Machine-learning estimates for possibly hypothetical materials.

[ML-r²SCAN+rVV10] Sc-Mg compound Sc₄Mg (C2/m, #12): bulk modulus B_0 = 53 GPa
[ML-r2SCAN meta-GGA] silver americium oxide Ag₄Am₂O₅ (Pnna, #52), (101) slab, from the bulk band edges: ionisation energy = 4.38 eV
[ML-r2SCAN meta-GGA] silver zinc promethium selenide AgZnPmSe₃ (C222₁, #20), (130) slab (remark: 4f levels left out): ionisation energy = 5.35 eV
[an ML model of a dielectric-dependent hybrid with spin–orbit coupling] Ba₀.₅Pb₀.₅ZrO₃/La₀.₅Y₀.₅LuO₃, coherently strained to (001)-oriented LaScO₃ (remark: this method failed a lab check): conduction band lineup (La₀.₅Y₀.₅LuO₃ measured from Ba₀.₅Pb₀.₅ZrO₃) = 2.47 eV